LaPO4 [P6222] / ML-r2SCAN / B 97 GPa
Ta2VMo6 [C2/m] / ML-r2SCAN / B 249 GPa
MnFe2B2 [Cmmm] / ML-r2SCAN / B 222 GPa
Zr3Ag2 [C2/m] / ML-r2SCAN / B 105 GPa
AgSc4Pd5 [P4/mmm] / ML-r2SCAN / B 122 GPa
Bi4Cu3Au [Pmm2] / ML-r2SCAN / B 68 GPa
CdP2H14N4O8 [R3m] / ML-r²SCAN+rVV10 / B 36 GPa
V2Pd4Pt3 [C2/m] / ML-r2SCAN / B 212 GPa
La2RhAl [Cm] / ML-r²SCAN+rVV10 / B 46 GPa
LiY5Sn8Se9 [P1] / ML-r2SCAN / B 51 GPa
KV6O11 [P21] / ML-r²SCAN+U / B 175 GPa
La7Cu2Ni6Pd [F-43m] / ML-r2SCAN / B 66 GPa
CuAlSn2 [C2/m] / ML-r2SCAN / B 63 GPa
MnGeO4 [I41md] / ML-r2SCAN / B 241 GPa
Rb2Sr3Gd2MoO16 [C222] / ML-r2SCAN / B 64 GPa
SrIn3CuAsN [P-1] / ML-r2SCAN / B 53 GPa